A fitted model's guesses for materials that may not exist.

ML-r2SCAN+U run on RaCuFeF7 in C2 finished: estimated hydrostatic deformation potential of the gap (dE_g/dlnV) = 1.17 eV
ML-r2SCAN run on Sr7CeY6Ge2O22 in R-3 finished: estimated hydrostatic deformation potential of the gap (dE_g/dlnV) = -1.93 eV
ML-r2SCAN run on Bi2MgGeO6 in P2_1/c finished: estimated hydrostatic deformation potential of the gap (dE_g/dlnV) = -1.35 eV
ML-r2SCAN run on Rb4Sr2Ta3NbO14 in Amm2 finished: estimated hydrostatic deformation potential of the gap (dE_g/dlnV) = -0.23 eV
ML-r2SCAN run on Sr8Ca18MgO27 in R-3m finished: estimated hydrostatic deformation potential of the gap (dE_g/dlnV) = 0.34 eV
ML-r2SCAN+rVV10 run on C6H18Cl2N2S2 in P-1 finished: estimated hydrostatic deformation potential of the gap (dE_g/dlnV) = 0.20 eV
ML-r2SCAN run on VGeO4 in Cmmm finished: estimated hydrostatic deformation potential of the gap (dE_g/dlnV) = 0.09 eV
ML-r2SCAN+rVV10 run on Sr5As3F in I4/mcm finished: estimated hydrostatic deformation potential of the gap (dE_g/dlnV) = -2.12 eV
ML-r2SCAN run on Hf2Pd2InBi in I-42d finished: estimated hydrostatic deformation potential of the gap (dE_g/dlnV) = -0.79 eV
ML-r2SCAN+rVV10 run on C14H12MgF6NiO2 in C2/c finished: estimated hydrostatic deformation potential of the gap (dE_g/dlnV) = 0.58 eV
ML-r2SCAN run on LiNbNiOsO6 in R-3c finished: estimated hydrostatic deformation potential of the gap (dE_g/dlnV) = 1.00 eV
ML-r2SCAN+U run on Mn4Ta2O9 in P-3c1 finished: estimated hydrostatic deformation potential of the gap (dE_g/dlnV) = 3.92 eV